Machine-learning estimates, not calculations

| Crystal | Functional | Remark | Result |
|---|---|---|---|
| Cd (0001) (P6_3/mmc)/TaNi2 (110) (I4/mmm) | estimated r2SCAN+rVV10 | - | work of interfacial separation 2.5 J/m^2 |
| Pm-3m YAg(100) on Fm-3m LuN(100) | estimated r2SCAN+rVV10 | this method failed a lab check: work of separation | work of interfacial separation 1.6 J/m^2 |
| IrGe (001) (Pnma)/IrSi (011) (Pnma) | estimated r2SCAN+rVV10 | - | work of interfacial separation 3.8 J/m^2 |
| Ti2AlN (0001) (P6_3/mmc)/MgSiAs2 (100) (I-42d) | estimated r2SCAN+rVV10 | this method failed a lab check: work of separation | work of interfacial separation 3.3 J/m^2 |
| RuAl (110) deposited on SnO2-ended BaSnO3 (001) | estimated r2SCAN+rVV10 | this method failed a lab check: a work of adhesion's change between two substrates | work of separation (WoS) 2.2 J/m^2 |
| Pnma IrSi(101) on Fm-3m ZrC(100) | estimated r2SCAN+rVV10 | - | work of interfacial separation 3 J/m^2 |
| Ru5Si3 (110) (Pbam)/Cu3NbS4 (110) (P-43m) | estimated r2SCAN+rVV10 | this method failed a lab check: work of separation | work of interfacial separation 1.8 J/m^2 |
| I4/mcm TiSb2(110) on P4/nmm LaOF(001) | estimated r2SCAN+rVV10 | this method failed a lab check: work of separation | work of interfacial separation 1.2 J/m^2 |
| LaMg2 (100) (Fd-3m)/FeAl3Si2 (001) (Pbcn) | estimated r2SCAN+rVV10 | - | work of interfacial separation 3 J/m^2 |
| NdPt2 (100) (Fd-3m)/Ir (110) (Fm-3m) | estimated r2SCAN+rVV10 | - | work of interfacial separation 4.5 J/m^2 |
| CoAl (100) (Pm-3m)/BaMoO4 (001) (I4_1/a) | estimated r2SCAN+rVV10 | this method failed a lab check: work of separation | work of interfacial separation 1.8 J/m^2 |
| Ni3P (110) (I-4)/K2O (110) (Fm-3m) | estimated r2SCAN+rVV10 | this method failed a lab check: work of separation | work of interfacial separation 1 J/m^2 |
| Ca (111) (Fm-3m)/TaVO5 (010) (Pnma) | estimated r2SCAN+rVV10 | this method failed a lab check: work of separation | work of interfacial separation 2.5 J/m^2 |
| FePt (001) (P4/mmm)/ZrCoBi (100) (F-43m) | estimated r2SCAN+rVV10 | this method failed a lab check: work of separation | work of interfacial separation 3.2 J/m^2 |
| ZrO2 (110) (Fm-3m)/Cs2P3 (100) (Fmmm) | estimated r2SCAN+rVV10 | - | work of interfacial separation 0.5 J/m^2 |
| Bi2Te2Se (0001) (R-3m)/Se (10-10) (P3_121) | estimated r2SCAN+rVV10 | - | work of interfacial separation 0.2 J/m^2 |
| Zr2Se (010) (Pnnm)/Cu2CdSiS4 (010) (Pmn2_1) | estimated r2SCAN+rVV10 | this method failed a lab check: work of separation | work of interfacial separation 1.9 J/m^2 |
| AgMg (110) deposited on Mo5Si3 (101) | estimated r2SCAN+rVV10 | this method has passed no lab check, and failed one on pairs that react | work of separation (WoS) 2.4 J/m^2 |
| Im-3m Fe(100) on Fm-3m GeTe(100) | estimated r2SCAN+rVV10 | this method failed a lab check: work of separation | work of interfacial separation 2.9 J/m^2 |
| YCu5 (10-10) (P6/mmm)/Ni3B (001) (Pnma) | estimated r2SCAN+rVV10 | - | work of interfacial separation 3.9 J/m^2 |
| Au (111) deposited on KMgF3 (110) | estimated r2SCAN+rVV10 | this method failed a lab check: a work of adhesion's change between two substrates | work of separation (WoS) 0.4 J/m^2 |
| I4/mcm TiSb2(110) on P4/mbm Hf3Ge2(110) | estimated r2SCAN+rVV10 | - | work of interfacial separation 2.8 J/m^2 |
| Co2MnSi (111) (Fm-3m)/AlAsO4 (0001) (P3_121) | estimated r2SCAN+rVV10 | this method failed a lab check: work of separation | work of interfacial separation 2 J/m^2 |
| RaF2 (111) (Fm-3m)/PbTi3O7 (001) (P2_1/m) | estimated r2SCAN+rVV10 | - | work of interfacial separation 1.7 J/m^2 |